Surrogate-model predictions

Crystal, Symmetry, System, Functional, Remark, Result
monoclinic HfO2, P21/c, Re on Hf's site next to interstitial O, ML-estimated HSE06 hybrid DFT, shallow levels aren't counted, transition level above valence band (-3/-4) 5.51 eV
α-quartz SiO₂, "P3₂21, #154", Zn-on-Si substitution complexed with an Y-on-Si substitution, surrogate HSE06 hybrid DFT, shallow levels aren't counted, transition level above valence band (-2/-3) 4.67 eV
sapphire (Al₂O₃), -, O self-interstitial complexed with a Fe-on-Al substitution, estimated HSE06 hybrid DFT, shallow levels aren't counted, transition level above valence band (0/-1) 3.89 eV
3C-SiC, "F-43m, #216", Cl-on-C substitution complexed with a Be-on-C substitution, surrogate HSE06 hybrid DFT, shallow levels aren't counted, transition level above valence band (+1/0) 2.09 eV
AlN, -, Na-on-Al substitution complexed with an I-on-N substitution, ML-predicted HSE06 hybrid DFT, shallow levels aren't counted, transition level above valence band (+1/0) 1.04 eV
β-Ga₂O₃, "C2/m, #12", S-on-O substitution complexed with an As-on-O substitution, estimated HSE06 hybrid DFT, shallow levels aren't counted, transition level above valence band (+3/+1) 1.64 eV
baddeleyite (ZrO₂), -, H interstitial complexed with an I-on-O substitution, estimated HSE06 hybrid DFT, shallow levels aren't counted, transition level above valence band (+4/+2) 0.6 eV
hexagonal BN, -, Sc-on-B substitution complexed with a P-on-N substitution, ML-HSE06 hybrid DFT, shallow levels aren't counted, transition level above valence band (0/-1) 4.51 eV